Surrogate-model predictions for materials that may not exist (not first-principles results).

Fm-3m Rb2Se(111) on Fm-3m SnS(100) by ML-r2SCAN+rVV10 with HSE06 band edges → valence offset (film less substrate) -0.90 eV
Fm-3m K2SnCl6(111) on R-3 CaSnO3(10-14), fit 2 by ML-r2SCAN+rVV10 with HSE06 band edges → valence offset (film less substrate) -0.76 eV
RbNdSe₂(101̄4) on top of YCuO₂(112̄0) by ML-r2SCAN+rVV10 with HSE06 band edges (remark: 4f levels left out) → valence offset (film less substrate) 0.61 eV
NaBr(100) on top of CuBS₂(101) by ML-r2SCAN+rVV10 with HSE06 band edges → valence offset (film less substrate) -2.26 eV
ThOS(001) on top of PtP₂(100) by ML-r2SCAN+rVV10 with HSE06 band edges → valence offset (film less substrate) -1.22 eV
Sr₃P₄(100) on top of BaCu₂O₂(101) by ML-r2SCAN+rVV10 with HSE06 band edges → valence offset (film less substrate) 1.08 eV
PrN(100) on top of Ca₃VN₃(100) by ML-r2SCAN+rVV10 with HSE06 band edges (remark: 4f levels left out) → valence offset (film less substrate) 0.00 eV
R3m MoS2(0001) on Fm-3m Na2S(111) by ML-r2SCAN+rVV10 with HSE06 band edges → valence offset (film less substrate) -0.32 eV
As₂Se₃(010) on top of Ge(110) by ML-r2SCAN+rVV10 with HSE06 band edges → valence offset (film less substrate) -1.15 eV
InAs(110) on top of YAlO₃(001) by ML-r2SCAN+rVV10 with HSE06 band edges → valence offset (film less substrate) 3.07 eV
Li₂PdO₂(011) on top of YF₃(010) by ML-r2SCAN+rVV10 with HSE06 band edges → valence offset (film less substrate) 4.95 eV
Bi₂O₂Se(101) on top of BaS₃(101) by ML-r2SCAN+rVV10 with HSE06 band edges → valence offset (film less substrate) 0.24 eV
CaCl₂(010) on top of Y₂Ti₂O₇(110) by ML-r2SCAN+rVV10 with HSE06 band edges → valence offset (film less substrate) -0.02 eV
Bi₂MgO₆(110) on top of monoclinic Ga₂O₃(100) by ML-r2SCAN+rVV10 with HSE06 band edges → valence offset (film less substrate) -0.30 eV
RbNdS₂(101̄4) on top of CuInS₂(101) by ML-r2SCAN+rVV10 with HSE06 band edges (remark: 4f levels left out) → valence offset (film less substrate) -0.63 eV
6H SiC(101̄0) on top of Ge₂ON₂(010), coincidence cell 2 by ML-r2SCAN+rVV10 with HSE06 band edges → valence offset (film less substrate) 1.46 eV
ZrSe₂(0001) on top of CaMg₂N₂(0001), coincidence cell 2 by ML-r2SCAN+rVV10 with HSE06 band edges → valence offset (film less substrate) -0.22 eV
Ge₂ON₂(110) on top of WSe₂(0001) by ML-r2SCAN+rVV10 with HSE06 band edges → valence offset (film less substrate) -2.06 eV
PbZrO₃(001) on top of tetragonal BaTiO₃(110), coincidence cell 3 by ML-r2SCAN+rVV10 with HSE06 band edges → valence offset (film less substrate) 1.25 eV
CdTe(110) on top of CsICl₂(011̄2) by ML-r2SCAN+rVV10 with HSE06 band edges → valence offset (film less substrate) 1.61 eV
CdO(100) on top of ZnO(101̄0) by ML-r2SCAN+rVV10 with HSE06 band edges → valence offset (film less substrate) 0.13 eV
R-3m BaNiF6(10-10) on P2/c MgWO4(010) by ML-r2SCAN+rVV10 with HSE06 band edges → valence offset (film less substrate) -2.50 eV
AlGaN₂(010) [wurtzite (10-10)] on top of BAs(110) by ML-r2SCAN+rVV10 with HSE06 band edges → valence offset (film less substrate) -2.38 eV
R-3m Sr3V2O8(01-12) on P-421m BaS3(101) by ML-r2SCAN+rVV10 with HSE06 band edges → valence offset (film less substrate) -2.54 eV